Q: What does ML-HSE06 + SOC give for the interface of GaAs with InAlAs (50% In), (001) orientation, at the in-plane lattice constant of GaAs (remark: this method failed a lab check)?
A: The band offset CBM(In0.5Al0.5As) − CBM(GaAs) is 0.1 eV.

Q: What does ML-HSE06 + SOC give for the interface of GaAs with AlGaSb (50% Al), (001) orientation, at the in-plane lattice constant of InAs (remark: this method failed a lab check)?
A: The band offset CBM(Al0.5Ga0.5Sb) − CBM(GaAs) is 1.1 eV.

Task: estimate the ML-HSE06 + SOC result for the interface of InGaP (56.25% In) with In0.1875Ga0.8125As0.5625P0.4375, (110) orientation, at the in-plane lattice constant of GaAs (remark: this method failed a lab check).
Answer: band offset CBM(In0.1875Ga0.8125As0.5625P0.4375) − CBM(In0.5625Ga0.4375P) -0.1 eV

Task: estimate the ML-HSE06 + SOC result for InAs0.5625P0.4375/Al0.25Ga0.75Sb on InAs0.75P0.25(110) (remark: this method failed a lab check).
Answer: band offset CBM(Al0.25Ga0.75Sb) − CBM(InAs0.5625P0.4375) 0.9 eV

Task: estimate the ML-HSE06 + SOC result for the interface of InAlAs (75% In) with GaAsSb (37.5% Sb), (001) orientation, at the in-plane lattice constant of GaSb (remark: this method failed a lab check).
Answer: band offset CBM(GaAs0.625Sb0.375) − CBM(In0.75Al0.25As) 0.0 eV

Task: estimate the ML-HSE06 + SOC result for the interface of AlAsP (25% P) with SiGe (15.625% Ge), (001) orientation, at the in-plane lattice constant of InP (remark: this method failed a lab check).
Answer: band offset CBM(Si0.84375Ge0.15625) − CBM(AlAs0.75P0.25) -0.5 eV

Q: What does ML-HSE06 + SOC give for the interface of GaAsSb (81.25% Sb) with In0.0625Al0.9375As0.1875Sb0.8125, (001) orientation, at the in-plane lattice constant of GaAs (remark: this method failed a lab check)?
A: The band offset CBM(In0.0625Al0.9375As0.1875Sb0.8125) − CBM(GaAs0.1875Sb0.8125) is -0.2 eV.

Task: estimate the ML-HSE06 + SOC result for AlAs/In0.5Al0.25Ga0.25As on InP(001) (remark: this method failed a lab check).
Answer: band offset CBM(In0.5Al0.25Ga0.25As) − CBM(AlAs) -0.4 eV

Task: estimate the ML-HSE06 + SOC result for the interface of Cd0.5625Mg0.4375Se0.6875Te0.3125 with InAlP (87.5% In), (110) orientation, at the in-plane lattice constant of GaSb (remark: this method failed a lab check).
Answer: band offset CBM(In0.875Al0.125P) − CBM(Cd0.5625Mg0.4375Se0.6875Te0.3125) -0.4 eV

Q: What does ML-HSE06 + SOC give for the interface of InGaAs (18.75% In) with InAlAs (56.25% In), (110) orientation, at the in-plane lattice constant of GaAs (remark: this method failed a lab check)?
A: The band offset CBM(In0.5625Al0.4375As) − CBM(In0.1875Ga0.8125As) is 0.1 eV.

Q: What does ML-HSE06 + SOC give for the interface of In0.1875Al0.375Ga0.4375As with GeSn (3.125% Sn), (110) orientation, at the in-plane lattice constant of GaAs (remark: this method failed a lab check)?
A: The band offset CBM(Ge0.96875Sn0.03125) − CBM(In0.1875Al0.375Ga0.4375As) is -0.2 eV.

Q: What does ML-HSE06 + SOC give for the interface of ZnCdSe (25% Zn) with AlAsSb (87.5% Sb), (110) orientation, at the in-plane lattice constant of InP (remark: this method failed a lab check)?
A: The band offset CBM(AlAs0.125Sb0.875) − CBM(Zn0.25Cd0.75Se) is 0.8 eV.

Task: estimate the ML-HSE06 + SOC result for the interface of SiGe (96.875% Ge) with AlAsSb (12.5% Sb), (001) orientation, at the in-plane lattice constant of GaAs (remark: this method failed a lab check).
Answer: band offset CBM(AlAs0.875Sb0.125) − CBM(Si0.03125Ge0.96875) -0.1 eV

Q: What does ML-HSE06 + SOC give for the interface of AlPSb (75% Sb) with AlAsSb (87.5% Sb), (001) orientation, at the in-plane lattice constant of InP (remark: this method failed a lab check)?
A: The band offset CBM(AlAs0.125Sb0.875) − CBM(AlP0.25Sb0.75) is 0.1 eV.

Task: estimate the ML-HSE06 + SOC result for the interface of AlP with Hg0.3125Zn0.6875S0.5625Se0.4375, (001) orientation, at the in-plane lattice constant of GaAs (remark: this method failed a lab check).
Answer: band offset CBM(Hg0.3125Zn0.6875S0.5625Se0.4375) − CBM(AlP) -0.3 eV

Q: What does ML-HSE06 + SOC give for the interface of ZnCdSe (37.5% Zn) with AlAsSb (62.5% Sb), (001) orientation, at the in-plane lattice constant of In0.25Al0.75Sb (remark: this method failed a lab check)?
A: The band offset CBM(AlAs0.375Sb0.625) − CBM(Zn0.375Cd0.625Se) is 0.8 eV.

Q: What does ML-HSE06 + SOC give for the interface of In0.0625Al0.625Ga0.3125As0.9375P0.0625 with AlAs, (001) orientation, at the in-plane lattice constant of Ge (remark: this method failed a lab check)?
A: The band offset CBM(AlAs) − CBM(In0.0625Al0.625Ga0.3125As0.9375P0.0625) is -0.2 eV.

Task: estimate the ML-HSE06 + SOC result for the interface of AlGaN (81.25% Al) with ZnO, (0001) orientation, at the in-plane lattice constant of Mg0.0625Zn0.9375O (remark: this method failed a lab check).
Answer: band offset CBM(ZnO) − CBM(Al0.8125Ga0.1875N) -1.3 eV

Q: What does ML-HSE06 + SOC give for the interface of In0.0625Ga0.9375As0.8125Sb0.1875 with AlAsP (87.5% P), (001) orientation, at the in-plane lattice constant of GaAs (remark: this method failed a lab check)?
A: The band offset CBM(AlAs0.125P0.875) − CBM(In0.0625Ga0.9375As0.8125Sb0.1875) is -0.2 eV.

Q: What does ML-HSE06 + SOC give for Si0.09375Ge0.90625/In0.6875Ga0.3125P on Ge(110) (remark: this method failed a lab check)?
A: The band offset CBM(In0.6875Ga0.3125P) − CBM(Si0.09375Ge0.90625) is 0.1 eV.

Task: estimate the ML-HSE06 + SOC result for In0.5Ga0.5As/GaAs0.75P0.25 on GaAs(001) (remark: this method failed a lab check).
Answer: band offset CBM(GaAs0.75P0.25) − CBM(In0.5Ga0.5As) 0.5 eV

Task: estimate the ML-HSE06 + SOC result for the interface of ZnSSe (81.25% Se) with InGaP (43.75% In), (110) orientation, at the in-plane lattice constant of Ge (remark: this method failed a lab check).
Answer: band offset CBM(In0.4375Ga0.5625P) − CBM(ZnS0.1875Se0.8125) 0.1 eV

Q: What does ML-HSE06 + SOC give for the interface of Al0.9375Ga0.0625As0.5625P0.4375 with AlP, (001) orientation, at the in-plane lattice constant of In0.3125Al0.6875As (remark: this method failed a lab check)?
A: The band offset CBM(AlP) − CBM(Al0.9375Ga0.0625As0.5625P0.4375) is -0.2 eV.

Task: estimate the ML-HSE06 + SOC result for In0.5Ga0.5P/Zn0.8125Cd0.125Mg0.0625S0.125Se0.875 on GaAs(001) (remark: this method failed a lab check).
Answer: band offset CBM(Zn0.8125Cd0.125Mg0.0625S0.125Se0.875) − CBM(In0.5Ga0.5P) -0.1 eV